Estimated by a model fitted to DFT

Compound, Space group, System, Functional, Result
2H-WSe2, P63/mmc, P on W's site next to Si on Se's site, surrogate HSE06, binding energy at E_F = the valence band's top 0.65 eV
HfZrO4, Pc, "O on Hf's site next to a vacancy of O, an ordered alloy", estimated HSE06, binding energy (positive if they attract) (Fermi level at the host's own trapped hole's level) 0.3 eV
wurtzite GaN, P63mc, F occupying one N site next to the P-on-Ga substitution, ML-HSE06, binding energy evaluated at mid-gap -1.08 eV
4H-SiC, -, complex of an Ag_Si substitution and N on the C site, ML-estimated HSE06, association energy for Ag_Si(-3) + N_C(+1) → Ag_Si–N_C(-2) 2.48 eV
bulk 2H-WS2, -, substitutional Li on the W site and the V_W defect side by side, surrogate HSE06, binding energy (positive if they attract) (Li_W(-1) + v_W(-1) → Li_W–v_W(-2)) 1.55 eV
bulk hexagonal BN, -, Ga_B-V_N complex, ML-HSE06, binding energy of the -1 complex 3.88 eV
orthorhombic Si2N2O, -, nearest-neighbour configuration of a single Te atom replacing O and an empty Si lattice site, estimated HSE06, binding energy evaluated at the valence band's top 7.29 eV
alpha-Al2O3, R-3c, nearest-neighbour configuration of Cl at an interstitial site and the C-on-O substitution, ML-estimated HSE06, binding energy at E_F = the valence band's top -1.56 eV
wurtzite BeO, P63mc, vacancy on the Be sublattice and an extra Cl atom between lattice sites on neighbouring sites, surrogate HSE06, binding energy for v_Be(-2) + Cl_i(+1) → v_Be–Cl_i(-1) 3.77 eV
ceria (CeO2), Fm-3m, C substituting for Ce paired with Se replacing an O atom, ML-estimated HSE06, neutral binding energy 2.15 eV
silicon (Si), -, Mn interstitial neighboring a vanadium interstitial, ML-HSE, Eb for Mn_i^{•} + vanadium_i^{•} -> (Mn_i–vanadium_i)^{••} (positive = bound) 0.64 eV
alpha-quartz SiO2, P3221, Al at a site normally held by Si in the first coordination shell of the Be-on-Si substitution, surrogate HSE06, energy gain upon Al_Si(-1) + Be_Si(-2) → Al_Si–Be_Si(-3) -2.1 eV
rutile SnO2, P42/mnm, nearest-neighbour pair of Ga substituting for Sn and Si occupying one Sn site, ML-HSE06, defect-pair binding energy for Ga_Sn(-1) + Si_Sn(0) → Ga_Sn–Si_Sn(-1) 0.12 eV
tetragonal SrTiO3, -, F on O's site next to Li on Sr's site, surrogate HSE06, charge-neutral pair binding energy 3.09 eV
wurtzite AlN, -, one Ga atom in place of a host Al atom as a nearest neighbour of As occupying one N site, ML-estimated HSE06, reaction energy gain for As_N(+2) + Ga_Al(0) → As_N–Ga_Al(+2) 0.29 eV
monoclinic HfO2, P21/c, As on Hf's site next to Mg on Hf's site, ML-predicted HSE06, reaction energy gain for As_Hf(+1) + Mg_Hf(0) → As_Hf–Mg_Hf(+1) 0.71 eV
monoclinic ZrO2, -, complex of tin in place of one zirconium atom and an oxygen atom at an interstitial site, ML-HSE06, binding energy (positive if they attract) (Sn_Zr(-2) + O_i(-2) → Sn_Zr–O_i(-4)) -0.2 eV
germanium, -, Te on Ge's site next to interstitial O, ML-predicted HSE06, defect-pair binding energy for Te_Ge(+2) + O_i(0) → Te_Ge–O_i(+2) 0.11 eV
rhombohedral LaAlO3, R-3c, chlorine in place of one oxygen atom next to a Be_i interstitial, ML-estimated HSE06, "energy lowering upon pairing, Cl_O(+1) + Be_i(0) → Cl_O–Be_i(+1) 0.28 eV"
anatase TiO2, -, Ag_Ti-W_Ti pair, ML-estimated HSE06, energy gain upon Ag_Ti(+1) + W_Ti(+2) → Ag_Ti–W_Ti(+3) 0.05 eV
InGaZnO4, P2/m, "Ca on Zn's site next to Mn on Ga's site, an ordered alloy", ML-HSE06, pair binding energy (Ca_Zn(0) + Mn_Ga(+2) → Ca_Zn–Mn_Ga(+2)) 0.14 eV
hexagonal La2O3, -, Br-on-O substitution and a single Ga atom replacing O side by side, estimated HSE06, binding energy (positive if they attract) (Br_O(-1) + Ga_O(-3) → Br_O–Ga_O(-4)) 0.51 eV
cubic Y2O3, -, Si_O substitutional defect as a nearest neighbour of N on the O sublattice, ML-estimated HSE06, binding energy (Fermi level at the conduction band's bottom) -0.28 eV
C, Fd-3m, nearest-neighbor pair of a Sr_C substitution and O replacing a C atom, ML-estimated HSE06, equilibrium binding energy at mid-gap 5.96 eV
β-Si3N4, -, In substituting for Si adjacent to one I atom in place of a host N atom, estimated HSE06, binding energy (Fermi level at the conduction band's bottom) -0.29 eV
zircon-type HfSiO4, -, Ba on Si's site next to Mo on Si's site, ML-predicted HSE06, binding energy when E_F lies at the conduction band's bottom -1.13 eV
zinc-blende InP, F-43m, 1NN complex of an extra Ni atom between lattice sites with the Be_In substitutional defect, ML-estimated HSE06, charge-neutral pair binding energy 1.06 eV
rock-salt MgO, -, Na on Mg's site next to P on O's site, estimated HSE06, energy gain upon Na_Mg(-1) + P_O(+5) → Na_Mg–P_O(+4) 2.83 eV
β-Ga2O3, -, Br_O-La_Ga complex, estimated HSE06, association energy for Br_O(+1) + La_Ga(+1) → Br_O–La_Ga(+2) -0.11 eV
rutile GeO2, -, Zn substituting for Ge paired with one Se atom in place of a host O atom at nearest-neighbour distance, ML-predicted HSE06, binding energy for all-neutral constituents 2.19 eV
wurtzite ZnO, P63mc, N on O's site next to S on O's site, ML-predicted HSE06, "complex binding energy, N_O(0) + S_O(0) → N_O–S_O(0) 0.19 eV"
zinc-blende ZnS, F-43m, Sn on Zn's site next to interstitial Li, ML-HSE06, binding energy for Sn_Zn(0) + Li_i(+1) → Sn_Zn–Li_i(+1) 0.42 eV